# Predictions of a model fitted to DFT for real and hypothetical materials

Compound; Symmetry; System; Functional; Remark; Result
cubic Rh3Bi2S2; I213; (301) facet; ML-r²SCAN; -; surface energy 0.79 J m⁻²
tetragonal Cu2FeSiS4; I-42m; Fe(Cu); ML-HSE06; further charges may be stable; ε(0/−1) − Ev 2.43 eV
monoclinic AgFe3Ni2Sn2S8; P2; -; ML-r²SCAN; -; shear modulus 23.5 GPa
Se38Te30Si26Ge6 glass; -; -; ML-r2SCAN+D3; a learned potential made the glass; estimated energy gap excluding band tails 1.64 eV